Estimated by a model fitted to DFT

I4/mmm TiGa3(001) on Pca21 ZrO2(100) by ML-predicted r2SCAN+rVV10 (remark: this method failed a lab check: work of separation) -> work of separation 2.2 J m⁻²
tetragonal YB4(001) on cubic HfN(100) by ML-predicted r2SCAN+rVV10 -> work of separation 3 J m⁻²
cubic SrTl(110) on orthorhombic PdS2(001) by ML-predicted r2SCAN+rVV10 (remark: this method failed a lab check: work of separation) -> work of separation 1 J m⁻²
trigonal PtSe2(0001) on hexagonal ZrNi3(10-10) by ML-predicted r2SCAN+rVV10 -> work of separation 2.1 J m⁻²